Ni0.85Ta1.94Nb0.06Se4 (C2/m)    ML-estimated Debye temperature θ_D    248 K